ML-RPBE gives the (0001) surface plane of Zr2Mn3Ge [P6_3/mmc, #194] a Cl adsorption energy (RPBE) of -2.31 eV.